Output of a DFT surrogate for possibly hypothetical materials.

Q: What does ML-r²SCAN give for Au alloyed with B (T = 700 K)?
A: The free energy of segregation to grain boundaries is -0.23 eV.

Q: What does ML-r²SCAN give for Cu alloyed with Bi (T = 400 K)?
A: The free energy of segregation to grain boundaries is -1.05 eV.

Task: estimate the ML-r²SCAN result for Ag alloyed with Fe (T = 400 K).
Answer: free energy of segregation to grain boundaries -0.09 eV

Q: What does ML-r²SCAN give for Al alloyed with Pt (T = 750 K)?
A: The free energy of segregation to grain boundaries is -0.56 eV.

Task: estimate the ML-r²SCAN result for Ni alloyed with Mn (T = 450 K).
Answer: free energy of segregation to grain boundaries -0.22 eV

Q: What does ML-r²SCAN give for Co alloyed with As (T = 650 K)?
A: The free energy of segregation to grain boundaries is -0.57 eV.

Task: estimate the ML-r²SCAN result for Cl in Ag at 650 K.
Answer: free energy of segregation to grain boundaries -0.49 eV

Q: What does ML-r²SCAN give for Cu alloyed with Te (T = 900 K)?
A: The free energy of segregation to grain boundaries is -0.91 eV.

Q: What does ML-r²SCAN give for Ta alloyed with Pd (T = 450 K)?
A: The free energy of segregation to grain boundaries is -0.56 eV.

Task: estimate the ML-r²SCAN result for H in Al at 650 K.
Answer: free energy of segregation to grain boundaries -0.19 eV

Task: estimate the ML-r²SCAN result for W alloyed with O (T = 400 K).
Answer: free energy of segregation to grain boundaries -3.13 eV

Task: estimate the ML-r²SCAN result for N in Al at 400 K.
Answer: free energy of segregation to grain boundaries -0.41 eV